SiBN:H glass (23 at.% Si, 39 at.% B, 16 at.% N and 22 at.% H, mass density 1.703 g cm⁻³) by ML-r2SCAN+rVV10 (remark: a learned potential made the glass; the potential biases the coordination) => ⟨CN⟩ 4.2
AsSeS glass (atomic ratio As:Se:S = 19:46:35) by ML-r2SCAN+rVV10 (remark: a learned potential made the glass) => ⟨CN⟩ 2.2
amorphous Zn63H37 at 2.146 g/cm³ by ML-r2SCAN+rVV10 (remark: a learned potential made the glass; the potential biases the coordination) => ⟨CN⟩ 5.5
amorphous Nb59Ti32Fe9 by ML-r2SCAN (remark: a learned potential made the glass) => ⟨CN⟩ 12.7
SiSeS glass (atomic ratio Si:Se:S = 18:56:26) by ML-r2SCAN+rVV10 (remark: a learned potential made the glass) => ⟨CN⟩ 2.4
amorphous Si47Al29N24 at 2.727 g/cm³ by ML-r2SCAN+rVV10 (remark: a learned potential made the glass; the potential biases the coordination) => ⟨CN⟩ 3.9
amorphous Si13Te58Se29 by ML-r2SCAN+rVV10 (remark: a learned potential made the glass) => ⟨CN⟩ 2.4
SnAsS glass (atomic ratio Sn:As:S = 7:23:70) by ML-r2SCAN+rVV10 (remark: a learned potential made the glass) => ⟨CN⟩ 2.4
amorphous Hf23Al28As9Se40 by ML-r2SCAN+rVV10 (remark: a learned potential made the glass) => ⟨CN⟩ 5.9
GeAsTe glass (atomic ratio Ge:As:Te = 20:31:49) by ML-r2SCAN+rVV10 (remark: a learned potential made the glass) => ⟨CN⟩ 2.7
non-crystalline FeZrTiB (atomic ratio Fe:Zr:Ti:B = 62:13:10:15) by ML-r2SCAN (remark: a learned potential made the glass) => ⟨CN⟩ 12.0
BiTeSe glass (atomic ratio Bi:Te:Se = 31:43:26) by ML-r2SCAN+rVV10 (remark: a learned potential made the glass) => ⟨CN⟩ 3.1
non-crystalline WB (atomic ratio W:B = 68:32) by ML-r2SCAN (remark: a learned potential made the glass) => ⟨CN⟩ 11.7
amorphous Fe74Al16Zr10 by ML-r2SCAN (remark: a learned potential made the glass) => ⟨CN⟩ 12.6
GeAsPS glass (atomic ratio Ge:As:P:S = 17:19:57:7) by ML-r2SCAN+rVV10 (remark: a learned potential made the glass) => ⟨CN⟩ 3.1
non-crystalline CoAlSi (atomic ratio Co:Al:Si = 72:9:19) by ML-r2SCAN (remark: a learned potential made the glass) => ⟨CN⟩ 12.4